The numbers that follow are not calculations or measurements: all are machine-learned estimates of what the specified method would give. Some random noise has been added.

This section concerns the As_Si substitutional defect at the boundary between Si(110) and a film of Ta (remark: an idealized interface), whose segregation energy (minimum dopant energy over interface sites minus its energy within the semiconductor) in estimated r2SCAN is about -0.59 eV.
Estimated association energy (energy released on pairing, with all species neutral) for Pd on the Si sublattice paired with a single Hf interstitial at nearest-neighbour distance in SiGe (F-43m) (estimated HSE06): 1.9 eV.
The defect-defect binding energy that estimated HSE06 assigns to one Ta atom in place of a host Zn atom directly beside a single Bi atom replacing Zn in zinc-blende ZnS (remark: all defects neutral) is 2.1 eV.
The interface segregation energy that estimated r2SCAN assigns to a single Cr interstitial placed at the V3Ge (relaxed from COD 1538974)-on-Ge(110) interface (remark: an idealized interface) is -3.55 eV.
Based on estimated r2SCAN, the best-site segregation energy for an extra F atom between lattice sites located at the SiGe(001)/amorphous Al0.9Mg0.1O1.45 boundary (remark: an idealized interface; a learned potential made the glass) is estimated at -1.0 eV.
Property: pair binding energy; system: the first-neighbour pair formed by Fe substituting for W and the Ag-on-W substitution in WSe2 (P63/mmc) (remark: all defects neutral); estimated HSE06 value: 1.01 eV.
According to estimated HSE06, the complex binding energy (sum of the two neutral formation energies minus that of the neutral pair) for an extra Au atom between lattice sites in the first coordination shell of the Se-on-Si substitution in Si (Fd-3m) equals 1.2 eV.
At the estimated r2SCAN+rVV10 level, the film-substrate work of separation (including relaxation, with the impurity remaining on the surface where it is more stable) for Au(111) deposited over 1/3 ML of N on Ti-ended tetragonal perovskite-type PbTiO3(100) (remark: this method failed a lab check: a work of adhesion's change between two substrates) is 0.7 J/m².
If estimated HSE06 is used for Mg substituting for Ge immediately neighbouring Hf at an interstitial site in SiGe, ordered as zinc blende (the real alloy is random) (remark: all defects neutral), the resulting binding energy is 2.30 eV.
Estimated defect-pair binding energy (all species neutral, positive for attraction) for interstitial Cu taken up by a vacancy left by a missing Ga atom in GaN (estimated HSE06): 6.86 eV.
